Surrogate-model predictions (not first-principles results)

1. B1 Be2 F2 Na1 Se3 in R-3c: ML-r2SCAN meta-GGA Fröhlich polaron constant α of conduction electrons 1.5
2. Ga2 Mo1 O6 in P42/mnm: ML-r2SCAN meta-GGA Fröhlich polaron constant α of conduction electrons 1.9
3. I4 K1 Tl1 in I41/a: ML-r2SCAN+rVV10 and r2SCAN Fröhlich polaron constant α of conduction electrons 2.6
4. Ba2 Bi1 S7 Te1 Tl1 in Cmc21: ML-r2SCAN+rVV10 and r2SCAN Fröhlich polaron constant α of conduction electrons 1.6
5. Al1 P1 S1 Zn1 in R3m: ML-r2SCAN meta-GGA Fröhlich polaron constant α of conduction electrons 0.5
6. H4 Ir1 Rb2 in P42/mnm: ML-r2SCAN+rVV10 and r2SCAN Fröhlich polaron constant α of conduction electrons 4
7. Ba2Bi2O5 in P-1: ML-r2SCAN meta-GGA Fröhlich polaron constant α of conduction electrons 4
8. Cs5La4Si4O16F in I-4: ML-r2SCAN meta-GGA Fröhlich polaron constant α of conduction electrons 10
9. Ge3 La1 N5 in P212121: ML-r2SCAN meta-GGA Fröhlich polaron constant α of conduction electrons 1.2
10. Ti9H14C18N14 in P-1: ML-r2SCAN meta-GGA Fröhlich polaron constant α of conduction electrons 2.2
11. Bi10 O29 Si7 in P-43m: ML-r2SCAN meta-GGA Fröhlich polaron constant α of conduction electrons 5
12. Co1 Ir2 Te4 in Fd-3m: ML-r2SCAN meta-GGA Fröhlich polaron constant α of conduction electrons 0.11
13. Ga4 Ge1 Mg2 O12 Zr1 in R3: ML-r2SCAN meta-GGA Fröhlich polaron constant α of conduction electrons 1.5
14. In2 Mg1 O6 Ti1 in Cmm2: ML-r2SCAN meta-GGA Fröhlich polaron constant α of conduction electrons 1.6
15. NaP4N7 in Pnma: ML-r2SCAN meta-GGA Fröhlich polaron constant α of conduction electrons 1.8
16. Bi6 Li3 Mo3 O22 Sb1 in P-3: ML-r2SCAN meta-GGA Fröhlich polaron constant α of conduction electrons 4
17. Al6 O18 Sn2 Sr3 Ti1 in P-1: ML-r2SCAN meta-GGA Fröhlich polaron constant α of conduction electrons 8
18. CeH12C7O7 in P312: ML-r2SCAN+rVV10 and r2SCAN Fröhlich polaron constant α of conduction electrons 15
19. Cs2 F4 Ni1 in I4/mmm: ML-r2SCAN meta-GGA Fröhlich polaron constant α of conduction electrons 9
20. MgGa2TiO6 in R3: ML-r2SCAN meta-GGA Fröhlich polaron constant α of conduction electrons 5
21. Cd2 Ge7 O16 in P-4b2: ML-r2SCAN meta-GGA Fröhlich polaron constant α of conduction electrons 1.7
22. Ba2SmTaO6 in Pna21: ML-r2SCAN meta-GGA Fröhlich polaron constant α of conduction electrons 2.8
23. Al4 As4 Cd1 S1 in R3m: ML-r2SCAN meta-GGA Fröhlich polaron constant α of conduction electrons 0.36
24. RuO4 in P-43n: ML-r2SCAN meta-GGA Fröhlich polaron constant α of conduction electrons 2.7
25. gadolinium pyrosilicate in P-1: ML-r2SCAN meta-GGA Fröhlich polaron constant α of conduction electrons 16
26. As1 Ba1 F1 Mg1 in P4/nmm: ML-r2SCAN meta-GGA Fröhlich polaron constant α of conduction electrons 1.6
27. Sr2SnS3F2 in Pnma: ML-r2SCAN meta-GGA Fröhlich polaron constant α of conduction electrons 2.6
28. Al3GaSb2As2 in Pna21: ML-r2SCAN+rVV10 and r2SCAN Fröhlich polaron constant α of conduction electrons 0.13
29. Hg1 Mg1 S4 Sc4 Se4 in P-1: ML-r2SCAN+rVV10 and r2SCAN Fröhlich polaron constant α of conduction electrons 1.4
30. RhVO4 in Imma: ML-r2SCAN meta-GGA Fröhlich polaron constant α of conduction electrons 1.1
31. O7 Se2 Zn1 in P-1: ML-r2SCAN meta-GGA Fröhlich polaron constant α of conduction electrons 2.5
32. Al1 B6 Mo4 O18 V1 in P-3: ML-r2SCAN meta-GGA Fröhlich polaron constant α of conduction electrons 4